1. CdGeAs2 in I-42d, interstitial Co: an ML model of the study of a defect (r2SCAN, against HSE06's band edges) (remark: further charges may be stable) defect's formation energy in mid-gap, under the growth that favours it 2.1 eV
2. trigonal BiB2O4F in P3_2, Ca dopant on an O site (CaO): an ML model of the study of a defect (r2SCAN, against HSE06's band edges, with one trapped carrier's self-interaction removed) (remark: further charges may be stable) defect's formation energy in mid-gap, under the growth that favours it 4.2 eV
3. orthorhombic ZrTi2Si6N12 in Pmm2, Pt dopant on a Si site (PtSi): an ML model of the study of a defect (r2SCAN, against HSE06's band edges) (remark: further charges may be stable) defect's formation energy in mid-gap, under the growth that favours it 5.0 eV
4. Ag2MgGeSe4 in I-4, Mg vacancy, in the growth that favours it most: ML-r2SCAN with HSE06 band edges (remark: further charges may be stable) formation energy with Fermi level in mid gap 0.9 eV
5. orthorhombic BaCO3 (barium carbonate) in Pnma, N dopant on an O site (NO), at the chemical potential limit most favorable to the defect: ML-r2SCAN with HSE06 band edges (remark: further charges may be stable) formation energy with Fermi level in mid gap 2.0 eV
6. tetragonal InS (indium monosulfide) in I4/mmm, interstitial Co atom (Co_i): an ML model of the study of a defect (r2SCAN, against HSE06's band edges) (remark: further charges may be stable) defect's formation energy in mid-gap, under the growth that favours it 1.1 eV
7. rhombohedral B9C3F15 in R-3, missing F atom (VF), at the chemical potential limit most favorable to the defect: ML-r2SCAN with HSE06 band edges (remark: further charges may be stable) formation energy with Fermi level in mid gap 2.3 eV
8. triclinic PbZn11Te8Se4 in P1, Cl dopant on a Se site (ClSe), at the chemical potential limit most favorable to the defect: ML-r2SCAN+rVV10 with HSE06 band edges (remark: further charges may be stable) formation energy with Fermi level in mid gap 0.9 eV